Estimates for ideal, clean interfaces

YZn(110) on a KTbS2(0001) substrate was studied in estimated r2SCAN+rVV10 (remark: this method failed a lab check: work of separation), where its work of separation equals 0.38 J/m².
Pnma BaCO3(101) on P4/nmm TmOI(001) was studied in estimated r2SCAN+rVV10, where its work of separation equals 0.23 J/m².
Ce(111) on a Mg-terminated MgB2(0001) (aluminium diboride structure) substrate was studied in estimated r2SCAN+rVV10 (remark: this method has passed no lab check, and failed one on pairs that react), where its work of separation equals 2.01 J/m².
Within estimated r2SCAN+rVV10, Pm-3m Pd3Sn(110) on I41/amd WB(001) is found to have a work of separation of 3.62 J/m².
Within estimated r2SCAN+rVV10, Ti9Se2(010) on an Ir(111) substrate is found to have a work of separation of 3.95 J/m².
Within estimated r2SCAN+rVV10, Mo(110) on an YNiBi(110) substrate (remark: this method failed a lab check: work of separation) is found to have a work of separation of 3.19 J/m².
Pm-3m PdCu3(110) on Cmcm InBr(110) was studied in estimated r2SCAN+rVV10 (remark: this method failed a lab check: work of separation), where its work of separation equals 1.47 J/m².
Within estimated r2SCAN+rVV10, La(001) on a BeAl2O4(100) (olivine structure) substrate (remark: this method failed a lab check: a work of adhesion's change between two substrates) is found to have a work of separation of 2.06 J/m².